## Ca2Rh7P4 (space group No. 31)
ML-DFT-r2SCAN results
crystal binding energy relative to isolated atoms: 5.27 eV atom⁻¹

## Sc6Cu5Al (space group Immm)
ML-DFT-r2SCAN results
imaginary part of the interband dielectric function at 0.5 eV: 76

## Ag5ZnF8 (space group No. 82)
ML-r²SCAN shifted to the HSE06 gap results
theoretical maximum power conversion efficiency of a 0.5 μm thick solar cell from direct absorption: 26.8 %

## La7Al3Si15Pd11 (space group No. 156)
ML-DFT-r2SCAN results
small-sphere absorption in water over the 400–700 nm range: 15.4 μm²/μm³

## Y2W3Ge4 (space group Pnma)
ML-r²SCAN+rVV10 results
density of states at the Fermi level: 0.269 per eV per atom

## Li6Cr2O7 (space group P-1)
ML-r²SCAN+U results
θ_Debye: 767 K

## Mg6Pd5Fe (space group No. 129)
ML-DFT-r2SCAN results
α_s (opaque sample): 27.5 %

## Ba3SrPd2 (space group No. 12)
ML-DFT-r2SCAN results
density of states at the Fermi level: 0.474 per eV per atom